{"formula": "ordered Al0.75Ga0.25P", "sg": "P-43m", "case": "P antisite on the Al site (P_Al)", "xc": "ML-r2SCAN with HSE06 band edges", "remark": "further charges may be stable", "(0/+) CTL above the VBM [eV]": 1.55}
{"formula": "InCdPSe", "sg": "R3m", "case": "Ge atom occupying a P lattice site (Ge_P)", "xc": "ML-r2SCAN+rVV10 with HSE06 band edges", "remark": "further charges may be stable", "(0/+) CTL above the VBM [eV]": 0.09}